Surrogate-model predictions

hexagonal GaN, substitutional bromine on the nitrogen site paired with the gallium vacancy (Br_N–V_Ga); ML-predicted HSE (remark: shallow levels aren't counted); double donor level (2+/+) above Ev: 0.51 eV